Q: What does ML-r²SCAN give for Hf$_8$AlC$_4$ (No. 12)?
A: The bulk resistivity at room temperature is 68 μΩ cm.

Q: What does ML-PBEsol give for HoZnSb$_2$ (No. 129)?
A: The bulk resistivity at room temperature is 28.0 μΩ cm.

Task: estimate the ML-r²SCAN result for Ti$_3$In$_2$ (No. 123).
Answer: bulk resistivity at room temperature 51 μΩ cm

Q: What does ML-r²SCAN give for ScZrSnGa$_3$Al$_{10}$ (No. 99)?
A: The bulk resistivity at room temperature is 13.0 μΩ cm.

Task: estimate the ML-PBEsol result for NaCuSb (F-43m).
Answer: bulk resistivity at room temperature 11.2 μΩ cm

Q: What does ML-r²SCAN give for Ba$_3$SrZn$_2$ (No. 123)?
A: The bulk resistivity at room temperature is 54 μΩ cm.

Task: estimate the ML-PBEsol result for V$_2$SnTe$_7$ (No. 65).
Answer: bulk resistivity at room temperature 113 μΩ cm

Task: estimate the ML-PBEsol with spin–orbit coupling result for Ca$_4$YCu$_3$Si$_2$Pt (No. 198).
Answer: bulk resistivity at room temperature 86 μΩ cm

Task: estimate the ML-PBEsol with spin–orbit coupling result for CuSn (No. 194).
Answer: bulk resistivity at room temperature 5.9 μΩ cm

Task: estimate the ML-PBEsol with spin–orbit coupling result for rock-salt PrAs.
Answer: bulk resistivity at room temperature 35.8 μΩ cm

Task: estimate the ML-r²SCAN result for TiZr$_4$C$_5$ (No. 63).
Answer: bulk resistivity at room temperature 19.6 μΩ cm

Task: estimate the ML-r²SCAN result for Ti2SnN (P63/mmc).
Answer: bulk resistivity at room temperature 20.1 μΩ cm

Task: estimate the ML-r²SCAN result for Y$_6$Zn$_2$Cu$_6$P$_9$ (No. 123).
Answer: bulk resistivity at room temperature 35.3 μΩ cm

Task: estimate the ML-PBEsol result for Zr$_4$Se$_5$ (No. 87).
Answer: bulk resistivity at room temperature 82 μΩ cm

Q: What does ML-r²SCAN give for Ca$_4$Si (No. 12)?
A: The bulk resistivity at room temperature is 38.1 μΩ cm.

Q: What does ML-r²SCAN give for Mo2Pt (Pbcn)?
A: The bulk resistivity at room temperature is 38.7 μΩ cm.